Formula & Functional & Remark & Result \\
\hline
BaZrO$_{3}$/LaInO$_{3}$ interface on a (001) NdScO$_{3}$ substrate & an ML model of a dielectric-dependent hybrid with spin–orbit coupling & this method failed a lab check & E$_{c}$(LaInO$_{3}$) - E$_{c}$(BaZrO$_{3}$) 0.22 eV \\
YLuO$_{3}$/Ba$_{0.5}$Pb$_{0.5}$SnO$_{3}$ interface on a (001) Ba$_{0.5}$Ca$_{0.5}$Hf$_{0.75}$Ge$_{0.25}$O$_{3}$ substrate & an ML model of a dielectric-dependent hybrid with spin–orbit coupling & this method failed a lab check & E$_{c}$(Ba$_{0.5}$Pb$_{0.5}$SnO$_{3}$) - E$_{c}$(YLuO$_{3}$) -3.66 eV \\
La0.5Y0.5InO3/CaHfO3 on NdScO3(001) & an ML model of a dielectric-dependent hybrid with spin–orbit coupling & this method failed a lab check & E$_{c}$(CaHfO$_{3}$) - E$_{c}$(La$_{0.5}$Y$_{0.5}$InO$_{3}$) 1.17 eV \\
K$_{0.5}$Ag$_{0.5}$NbO$_{3}$/La$_{0.5}$Y$_{0.5}$ScO$_{3}$ interface on a (001) SrSnO$_{3}$ substrate & an ML model of a dielectric-dependent hybrid with spin–orbit coupling & this method failed a lab check & E$_{c}$(La$_{0.5}$Y$_{0.5}$ScO$_{3}$) - E$_{c}$(K$_{0.5}$Ag$_{0.5}$NbO$_{3}$) 3.13 eV \\
β-Y$_{2}$Te$_{3}$/β-(Al$_{0.75}$In$_{0.25}$)$_{2}$O$_{3}$ interface on a (010) β-Al$_{0.25}$Ga$_{1.75}$O$_{3}$ substrate & an ML model of a dielectric-dependent hybrid with spin–orbit coupling & this method failed a lab check & E$_{c}$(β-Al$_{1.5}$In$_{0.5}$O$_{3}$) - E$_{c}$(β-Y$_{2}$Te$_{3}$) 0.92 eV \\
β-Al0.5In0.25Ga1.25O3/β-Al1.25In0.5Ga0.25O3 on β-Al0.25Ga1.75O3(010) & an ML model of a dielectric-dependent hybrid with spin–orbit coupling & this method failed a lab check & E$_{c}$(β-Al$_{1.25}$In$_{0.5}$Ga$_{0.25}$O$_{3}$) - E$_{c}$(β-Al$_{0.5}$In$_{0.25}$Ga$_{1.25}$O$_{3}$) 0.16 eV \\
β-Al1.5In0.25Ga0.25O3/β-Al0.75In0.25GaO3 on β-AlIn0.25Ga0.75O3(001) & an ML model of a dielectric-dependent hybrid with spin–orbit coupling & this method failed a lab check & E$_{c}$(β-Al$_{0.75}$In$_{0.25}$GaO$_{3}$) - E$_{c}$(β-Al$_{1.5}$In$_{0.25}$Ga$_{0.25}$O$_{3}$) -0.44 eV \\
PbHfO3/LaAl0.25Sc0.75O3 on NaTa0.75Nb0.25O3(001) & an ML model of a dielectric-dependent hybrid with spin–orbit coupling & this method failed a lab check & E$_{c}$(LaAl$_{0.25}$Sc$_{0.75}$O$_{3}$) - E$_{c}$(PbHfO$_{3}$) 2.49 eV \\
K$_{0.5}$Ag$_{0.5}$NbO$_{3}$/Sr$_{0.5}$Pb$_{0.5}$Zr$_{0.75}$Ti$_{0.25}$O$_{3}$ interface on a (001) NdScO$_{3}$ substrate & an ML model of a dielectric-dependent hybrid with spin–orbit coupling & this method failed a lab check & E$_{c}$(Sr$_{0.5}$Pb$_{0.5}$Zr$_{0.75}$Ti$_{0.25}$O$_{3}$) - E$_{c}$(K$_{0.5}$Ag$_{0.5}$NbO$_{3}$) 1.31 eV \\
Ca$_{0.5}$Pb$_{0.5}$SnO$_{3}$/PbHf$_{0.5}$Sn$_{0.5}$O$_{3}$ interface on a (001) SrTiO$_{3}$ substrate & an ML model of a dielectric-dependent hybrid with spin–orbit coupling & this method failed a lab check & E$_{c}$(PbHf$_{0.5}$Sn$_{0.5}$O$_{3}$) - E$_{c}$(Ca$_{0.5}$Pb$_{0.5}$SnO$_{3}$) -0.48 eV \\
K$_{0.5}$Ag$_{0.5}$TaO$_{3}$/Ba$_{0.5}$Sr$_{0.5}$Zr$_{0.75}$Sn$_{0.25}$O$_{3}$ interface on a (001) AgTaO$_{3}$ substrate & an ML model of a dielectric-dependent hybrid with spin–orbit coupling & this method failed a lab check & E$_{c}$(Ba$_{0.5}$Sr$_{0.5}$Zr$_{0.75}$Sn$_{0.25}$O$_{3}$) - E$_{c}$(K$_{0.5}$Ag$_{0.5}$TaO$_{3}$) 1.98 eV \\
Y$_{0.5}$Bi$_{0.5}$ScO$_{3}$/La$_{0.5}$Y$_{0.5}$Al$_{0.25}$Sc$_{0.75}$O$_{3}$ interface on a (001) LaAlO$_{3}$ substrate & an ML model of a dielectric-dependent hybrid with spin–orbit coupling & this method failed a lab check & E$_{c}$(La$_{0.5}$Y$_{0.5}$Al$_{0.25}$Sc$_{0.75}$O$_{3}$) - E$_{c}$(Y$_{0.5}$Bi$_{0.5}$ScO$_{3}$) 1.21 eV \\
β-Al$_{0.25}$In$_{0.25}$Ga$_{1.5}$O$_{3}$/β-Al$_{0.75}$In$_{0.5}$Ga$_{0.75}$O$_{3}$ interface on a (001) β-Al$_{1.25}$Ga$_{0.75}$O$_{3}$ substrate & an ML model of a dielectric-dependent hybrid with spin–orbit coupling & this method failed a lab check & E$_{c}$(β-Al$_{0.75}$In$_{0.5}$Ga$_{0.75}$O$_{3}$) - E$_{c}$(β-Al$_{0.25}$In$_{0.25}$Ga$_{1.5}$O$_{3}$) -0.02 eV \\
PbTiO3/KNb0.25Sb0.75O3 on YInO3(001) & an ML model of a dielectric-dependent hybrid with spin–orbit coupling & this method failed a lab check & E$_{c}$(KNb$_{0.25}$Sb$_{0.75}$O$_{3}$) - E$_{c}$(PbTiO$_{3}$) -0.91 eV \\
KTaO$_{3}$/SrZr$_{0.75}$Hf$_{0.25}$O$_{3}$ interface on a (001) Sr$_{0.5}$Pb$_{0.5}$Hf$_{0.25}$Sn$_{0.75}$O$_{3}$ substrate & an ML model of a dielectric-dependent hybrid with spin–orbit coupling & this method failed a lab check & E$_{c}$(SrZr$_{0.75}$Hf$_{0.25}$O$_{3}$) - E$_{c}$(KTaO$_{3}$) 1.96 eV \\
β-Al$_{0.5}$In$_{0.25}$Ga$_{1.25}$O$_{3}$/β-Al$_{1.5}$In$_{0.25}$Ga$_{0.25}$O$_{3}$ interface on a (010) β-Al$_{0.25}$Ga$_{1.75}$O$_{3}$ substrate & an ML model of a dielectric-dependent hybrid with spin–orbit coupling & this method failed a lab check & E$_{c}$(β-Al$_{1.5}$In$_{0.25}$Ga$_{0.25}$O$_{3}$) - E$_{c}$(β-Al$_{0.5}$In$_{0.25}$Ga$_{1.25}$O$_{3}$) 0.76 eV \\
β-AlGaS3/β-AlIn0.5Ga0.5O3 on β-AlGaO3(−201) & an ML model of a dielectric-dependent hybrid with spin–orbit coupling & this method failed a lab check & E$_{c}$(β-AlIn$_{0.5}$Ga$_{0.5}$O$_{3}$) - E$_{c}$(β-AlGaS$_{3}$) -0.17 eV \\
Ba0.5Sr0.5TiO3/SrGeO3 on SrTiO3(001) & an ML model of a dielectric-dependent hybrid with spin–orbit coupling & this method failed a lab check & E$_{c}$(SrGeO$_{3}$) - E$_{c}$(Ba$_{0.5}$Sr$_{0.5}$TiO$_{3}$) -1.29 eV \\
β-Al$_{0.75}$In$_{0.5}$Ga$_{0.75}$O$_{3}$/β-Al$_{1.5}$In$_{0.25}$Ga$_{0.25}$O$_{3}$ interface on a (010) β-Al$_{1.25}$Ga$_{0.75}$O$_{3}$ substrate & an ML model of a dielectric-dependent hybrid with spin–orbit coupling & this method failed a lab check & E$_{c}$(β-Al$_{1.5}$In$_{0.25}$Ga$_{0.25}$O$_{3}$) - E$_{c}$(β-Al$_{0.75}$In$_{0.5}$Ga$_{0.75}$O$_{3}$) 1.16 eV \\
BiLuO$_{3}$/LaScO$_{3}$ interface on a (001) La$_{0.5}$Bi$_{0.5}$In$_{0.5}$Y$_{0.5}$O$_{3}$ substrate & an ML model of a dielectric-dependent hybrid with spin–orbit coupling & this method failed a lab check & E$_{c}$(LaScO$_{3}$) - E$_{c}$(BiLuO$_{3}$) 1.60 eV \\
BaSnO3/SrZr0.5Ge0.5O3 on PbHf0.75Sn0.25O3(001) & an ML model of a dielectric-dependent hybrid with spin–orbit coupling & this method failed a lab check & E$_{c}$(SrZr$_{0.5}$Ge$_{0.5}$O$_{3}$) - E$_{c}$(BaSnO$_{3}$) 3.26 eV \\
β-Al0.75In0.25GaO3/β-Al0.5In0.25Ga1.25O3 on β-AlGaO3(−201) & an ML model of a dielectric-dependent hybrid with spin–orbit coupling & this method failed a lab check & E$_{c}$(β-Al$_{0.5}$In$_{0.25}$Ga$_{1.25}$O$_{3}$) - E$_{c}$(β-Al$_{0.75}$In$_{0.25}$GaO$_{3}$) -0.25 eV \\
β-Al$_{0.75}$In$_{0.25}$GaO$_{3}$/β-Al$_{1.25}$In$_{0.25}$Ga$_{0.5}$O$_{3}$ interface on a (010) β-Al$_{1.25}$Ga$_{0.75}$O$_{3}$ substrate & an ML model of a dielectric-dependent hybrid with spin–orbit coupling & this method failed a lab check & E$_{c}$(β-Al$_{1.25}$In$_{0.25}$Ga$_{0.5}$O$_{3}$) - E$_{c}$(β-Al$_{0.75}$In$_{0.25}$GaO$_{3}$) 0.25 eV \\
β-Al$_{0.5}$In$_{0.25}$Ga$_{1.25}$O$_{3}$/β-Al$_{1.25}$In$_{0.5}$Ga$_{0.25}$O$_{3}$ interface on a (010) β-Al$_{0.75}$In$_{0.25}$GaO$_{3}$ substrate & an ML model of a dielectric-dependent hybrid with spin–orbit coupling & this method failed a lab check & E$_{c}$(β-Al$_{1.25}$In$_{0.5}$Ga$_{0.25}$O$_{3}$) - E$_{c}$(β-Al$_{0.5}$In$_{0.25}$Ga$_{1.25}$O$_{3}$) 0.17 eV \\
SrSn$_{0.5}$Ti$_{0.5}$O$_{3}$/LaScO$_{3}$ interface on a (001) Ca$_{0.5}$Pb$_{0.5}$Zr$_{0.5}$Hf$_{0.5}$O$_{3}$ substrate & an ML model of a dielectric-dependent hybrid with spin–orbit coupling & this method failed a lab check & E$_{c}$(LaScO$_{3}$) - E$_{c}$(SrSn$_{0.5}$Ti$_{0.5}$O$_{3}$) 1.37 eV \\
AgTaO$_{3}$/CaZr$_{0.5}$Ti$_{0.5}$O$_{3}$ interface on a (001) Ba$_{0.5}$Sr$_{0.5}$Zr$_{0.75}$Sn$_{0.25}$O$_{3}$ substrate & an ML model of a dielectric-dependent hybrid with spin–orbit coupling & this method failed a lab check & E$_{c}$(CaZr$_{0.5}$Ti$_{0.5}$O$_{3}$) - E$_{c}$(AgTaO$_{3}$) 0.59 eV \\
β-Ga$_{2}$O$_{3}$/β-Al$_{1.25}$In$_{0.5}$Ga$_{0.25}$O$_{3}$ interface on a (001) β-Al$_{0.75}$In$_{0.25}$GaO$_{3}$ substrate & an ML model of a dielectric-dependent hybrid with spin–orbit coupling & this method failed a lab check & E$_{c}$(β-Al$_{1.25}$In$_{0.5}$Ga$_{0.25}$O$_{3}$) - E$_{c}$(β-Ga$_{2}$O$_{3}$) 0.45 eV \\
Ca$_{0.5}$Pb$_{0.5}$HfO$_{3}$/PbSnO$_{3}$ interface on a (001) CaZrO$_{3}$ substrate & an ML model of a dielectric-dependent hybrid with spin–orbit coupling & this method failed a lab check & E$_{c}$(PbSnO$_{3}$) - E$_{c}$(Ca$_{0.5}$Pb$_{0.5}$HfO$_{3}$) -1.79 eV \\
BiScO$_{3}$/SrZr$_{0.25}$Sn$_{0.75}$O$_{3}$ interface on a (001) KTaO$_{3}$ substrate & an ML model of a dielectric-dependent hybrid with spin–orbit coupling & this method failed a lab check & E$_{c}$(SrZr$_{0.25}$Sn$_{0.75}$O$_{3}$) - E$_{c}$(BiScO$_{3}$) 0.60 eV \\
K$_{0.5}$Na$_{0.5}$SbO$_{3}$/Na$_{0.5}$Ag$_{0.5}$TaO$_{3}$ interface on a (001) PbHf$_{0.75}$Sn$_{0.25}$O$_{3}$ substrate & an ML model of a dielectric-dependent hybrid with spin–orbit coupling & this method failed a lab check & E$_{c}$(Na$_{0.5}$Ag$_{0.5}$TaO$_{3}$) - E$_{c}$(K$_{0.5}$Na$_{0.5}$SbO$_{3}$) 2.29 eV \\
LaGa$_{0.75}$Sc$_{0.25}$O$_{3}$/BiScO$_{3}$ interface on a (001) Ba$_{0.5}$Pb$_{0.5}$Sn$_{0.5}$Ti$_{0.5}$O$_{3}$ substrate & an ML model of a dielectric-dependent hybrid with spin–orbit coupling & this method failed a lab check & E$_{c}$(BiScO$_{3}$) - E$_{c}$(LaGa$_{0.75}$Sc$_{0.25}$O$_{3}$) -1.90 eV \\
KTaO$_{3}$/LaScO$_{3}$ interface on a (001) BaZr$_{0.75}$Ti$_{0.25}$O$_{3}$ substrate & an ML model of a dielectric-dependent hybrid with spin–orbit coupling & this method failed a lab check & E$_{c}$(LaScO$_{3}$) - E$_{c}$(KTaO$_{3}$) 2.41 eV \\